These calculated values have been blurred a little, so none is exact

{"formula": "monoclinic HfO2", "sg": "P21/c, No. 14", "case": "complex of a Sr atom occupying a Hf lattice site and a Lu atom occupying a Hf lattice site", "xc": "approximate hybrid DFT (HSE06)", "binding energy (positive if they attract) (Fermi level at the conduction band's bottom) [eV]": -0.51}